Estimates from a network trained on simulations for known or invented materials

| Crystal | Symmetry | Theory | ΔE(VB1–VB2) [eV] |
|---|---|---|---|
| SrLi₃Ge₃P₁₅ | P1 | ML-r2SCAN | 0.276 |
| RbKMgBr₆ | P312 | ML-r2SCAN+rVV10 | 0.004 |
| Rb₂PbO₃ | Cmcm | ML-r2SCAN | 0.004 |
| Mg₃TeAs₃Au₉S₂₄ | R3 | ML-r2SCAN+rVV10 | 0.040 |